Estimates, from a fitted model

Nominal ML-estimated Debye temperature of Fe3SnN: 350 kelvin
KPdBr3 (P32) has an ML-estimated band gap of 2.10 eV at room temperature.
Caption: Li$_{2}$Eu$_{1.3}$K$_{0.7}$Nb$_{3}$O$_{10}$ unit cell. ML-estimated band gap: 1.62 eV.
Meanwhile, the ML-estimated bandgap of Na$_{0.6}$Cu$_{0.4}$In$_{5}$S$_{8}$ is 1.37 eV.